Estimated by a model fitted to DFT

Crystal  Functional  Remark  Result
Sc(0001) on NbN(001) (rock salt structure)  estimated r²SCAN+rVV10  this method has passed no lab check, and failed one on pairs that react  ideal work of separation (W_sep) 3.19 J/m2
orthorhombic BeAl2O4(101)/rhombohedral LaAlO3(01-12) interface  estimated r²SCAN+rVV10  -  separation work 2.15 J/m2
cubic CuAu3(111)/hexagonal Hf3Al3C5(0001) interface  estimated r²SCAN+rVV10  -  separation work 3.18 J/m2
TiSi2(010) [Fddd]/monoclinic CoGe(110) interface  estimated r²SCAN+rVV10  -  separation work 3.62 J/m2
Fm-3m Na2Se(110) on F-43m CdTe(100)  estimated r²SCAN+rVV10  -  separation work 0.54 J/m2
cubic MgPd(110)/trigonal IrGe4(0001) interface  estimated r²SCAN+rVV10  -  separation work 2.27 J/m2
Ti2N(111) covered by In(101)  estimated r²SCAN+rVV10  this method has passed no lab check, and failed one on pairs that react  ideal work of separation (W_sep) 1.85 J/m2
Fm-3m Ag(110) on Pm-3m ThRh3(100)  estimated r²SCAN+rVV10  -  separation work 2.79 J/m2
Fd-3m LaRh2(111) on Fd-3m LuIr2(111)  estimated r²SCAN+rVV10  -  separation work 3.95 J/m2
C2221 Y3TaO7(110) on P-3m1 MgCl2(0001)  estimated r²SCAN+rVV10  -  separation work 0.33 J/m2
cubic CoAl(100)/W(100) [Pm-3n] interface  estimated r²SCAN+rVV10  -  separation work 6.21 J/m2
orthorhombic VB(010)/hexagonal YB2(10-11) interface  estimated r²SCAN+rVV10  -  separation work 3.92 J/m2